# Surrogate-model predictions for known or invented materials (not calculations)

[ML-r2SCAN+rVV10] K6Sb2O in C2/c, (111) surface: VBM depth below vacuum = 2.02 eV
[ML-r2SCAN+rVV10] thallium lithium thorium sulfide TlLiThS4 in I-4, (100) face: VBM depth below vacuum = 6.28 eV
[ML-r2SCAN] radium magnesium ruthenium hydride RaMg2RuH8 in P4_2/mmc, (102) face: VBM depth below vacuum = 4.34 eV
[ML-r2SCAN] silver zinc gallium sulfide AgZnGaS3 in I-42d, (102) face: VBM depth below vacuum = 6.11 eV
[ML-r2SCAN] mercury beryllium sulfide Hg3BeS4 in Pmn2_1, (010) face: VBM depth below vacuum = 5.93 eV
[ML-r2SCAN+U] barium calcium nitride BaCa2N2 in Pbcn, (001) face: VBM depth below vacuum = 1.88 eV
[ML-r2SCAN+rVV10] Zn2Sb3H3C4O17 in P2_1/c, (100) face: VBM depth below vacuum = 7.21 eV
[ML-r2SCAN] HfLa3O5N in Cmc2_1, (110) face: VBM depth below vacuum = 3.95 eV
[ML-r2SCAN] barium gold nitride Ba3Au3N5 in C2/c, (110) face: VBM depth below vacuum = 3.16 eV
[ML-r2SCAN+rVV10] PtO2 in P-3m1, (10-13) surface: VBM depth below vacuum = 6.75 eV
[ML-r2SCAN+rVV10] thallium gallium aluminum arsenide TlGa2AlAs4 in I-4, (102) face: VBM depth below vacuum = 5.17 eV
[ML-r2SCAN+rVV10] Sr2SiGeN4 in Pc, (010) face: VBM depth below vacuum = 3.24 eV
[ML-r2SCAN] CdCO3 in C2, (100) face: VBM depth below vacuum = 6.80 eV
[ML-PBEsol] LiGeSe2 in C2/m, (31-1) face: VBM depth below vacuum = 5.40 eV
[ML-r2SCAN] Sn2As2S5 in P-3m1, (0001) face: VBM depth below vacuum = 5.57 eV
[ML-r2SCAN+rVV10] nickel aluminum titanium oxide NiAl6TiO12 in R3, (02-21) face: VBM depth below vacuum = 6.21 eV